# Approximate values from a learned model for known or invented materials (not simulated directly)

[ML-r2SCAN meta-GGA] Be2(S2O5)(SO3) in P-1: gap slope with pressure = -27 meV/GPa